Formula, Method, Remark, Static relative permittivity
amorphous Ta75Y19Mo6 oxide, ML-DFT (r2SCAN), a learned potential made the glass, 19
"a-ZrHfSiSrON (17.7 at.% Zr, 9 at.% Hf, 5.8 at.% Si, 3.6 at.% Sr, 55 at.% O and 9 at.% N)", ML-DFT (r2SCAN), a learned potential made the glass, 19
amorphous Si47Ti27B26 oxide, ML-DFT (r2SCAN), a learned potential made the glass, 6.0
"a-Mg–Te–Se–S (17 at.% Mg, 25 at.% Te, 20 at.% Se and 38 at.% S)", ML-DFT (r2SCAN), a learned potential made the glass, 16
amorphous hafnium magnesium oxide (Mg/(Hf+Mg) = 0.24), ML-DFT (r2SCAN), a learned potential made the glass, 18
amorphous Al79Si17Ba4 oxide, ML-DFT (r2SCAN), a learned potential made the glass, 8
amorphous Pb29Al23Sb48, ML-DFT (r2SCAN), a learned potential made the glass, 26
amorphous Mo68Al32 oxynitride with 12% N, ML-DFT (r2SCAN), a learned potential made the glass, 12
"a-SiZrAlON (13.8 at.% Si, 12.3 at.% Zr, 10.1 at.% Al, 56.8 at.% O and 7 at.% N)", ML-DFT (r2SCAN), a learned potential made the glass, 11
amorphous Hf51La46Ti3 oxynitride with 56% N, ML-DFT (r2SCAN), a learned potential made the glass, 26
amorphous Mg63Al26Ca11 oxynitride with 37% N, ML-DFT (r2SCAN), a learned potential made the glass, 11
"amorphous hafnium tantalum silicon aluminum oxide (Ta/(Hf+Ta+Si+Al) = 0.18, Si/(Hf+Ta+Si+Al) = 0.11, Al/(Hf+Ta+Si+Al) = 0.04)", ML-DFT (r2SCAN), a learned potential made the glass, 16
"a-Ge–Si–Se–S (16 at.% Ge, 19 at.% Si, 29 at.% Se and 36 at.% S)", ML-DFT (r2SCAN), a learned potential made the glass, 6.5
amorphous Ge19Sb6Te29Se46, ML-DFT (r2SCAN), a learned potential made the glass, 15
amorphous Si43Sr37B20 oxide, ML-DFT (r2SCAN), a learned potential made the glass, 8
amorphous Al71Ni17Ta12 oxide, ML-DFT (r2SCAN), a learned potential made the glass, 10
amorphous Ti84H16 at 2.066 g/cm³, ML-DFT (r2SCAN), a learned potential made the glass, 15
amorphous Ta82La18 oxide, ML-DFT (r2SCAN), a learned potential made the glass, 20
amorphous zirconium phosphorus oxide (P/(Zr+P) = 0.14), ML-DFT (r2SCAN), a learned potential made the glass, 20
"amorphous silicon titanium aluminum oxide (Ti/(Si+Ti+Al) = 0.05, Al/(Si+Ti+Al) = 0.04)", ML-DFT (r2SCAN), a learned potential made the glass, 4.1
"amorphous germanium silicon aluminum tantalum oxide (Si/(Ge+Si+Al+Ta) = 0.28, Al/(Ge+Si+Al+Ta) = 0.25, Ta/(Ge+Si+Al+Ta) = 0.16)", ML-DFT (r2SCAN), a learned potential made the glass, 6.7
amorphous Hf76Y24 oxide, ML-DFT (r2SCAN), a learned potential made the glass, 19
amorphous Ti39K34Si27 oxide, ML-DFT (r2SCAN), a learned potential made the glass, 10
amorphous Hf68Al25Ti7 oxide, ML-DFT (r2SCAN), a learned potential made the glass, 17
"amorphous aluminum boron phosphorus oxide (B/(Al+B+P) = 0.43, P/(Al+B+P) = 0.06)", ML-DFT (r2SCAN), a learned potential made the glass, 5.7
"amorphous tellurium barium titanium oxide (Ba/(Te+Ba+Ti) = 0.18, Ti/(Te+Ba+Ti) = 0.08)", ML-DFT (r2SCAN), a learned potential made the glass, 20
amorphous Si89Sc11 oxide, ML-DFT (r2SCAN), a learned potential made the glass, 4.5
"a-TiZrON (32.5 at.% Ti, 5.7 at.% Zr, 32.1 at.% O and 29.6 at.% N)", ML-DFT (r2SCAN), a learned potential made the glass, 36
"a-SiCaZrON (32.1 at.% Si, 8.8 at.% Ca, 3.1 at.% Zr, 9.5 at.% O and 46.5 at.% N)", ML-DFT (r2SCAN), a learned potential made the glass, 11
amorphous Al39La33Hf28 oxide, ML-DFT (r2SCAN), a learned potential made the glass, 17
amorphous magnesium hafnium oxide (Hf/(Mg+Hf) = 0.22), ML-DFT (r2SCAN), a learned potential made the glass, 13
amorphous phosphorus sodium oxide (Na/(P+Na) = 0.34), ML-DFT (r2SCAN), a learned potential made the glass, 5.6